Q: What does ML-hybrid DFT (HSE06) give for the (10-14) surface of NaTmSe2 (space group R-3m) (from the bulk band edges) (remark: 4f levels left out)?
A: The VBM depth below vacuum is 5.51 eV.

Task: estimate the ML-hybrid DFT (HSE06) result for the (11̄0) facet of triclinic FrK₂Cu₃P₂ (space group P1̄, No. 2) (from the bulk band edges).
Answer: VBM depth below vacuum 2.80 eV

Task: estimate the ML-hybrid DFT (HSE06) result for the (110) facet of orthorhombic Cs₂GaSb₂ (space group Cmcm, No. 63) (from the bulk band edges).
Answer: VBM depth below vacuum 2.81 eV

Task: estimate the ML-DFT (r2SCAN) result for the (10-1) surface of Ba2CaTeO6 (space group P21/c) (from the bulk band edges).
Answer: VBM depth below vacuum 6.09 eV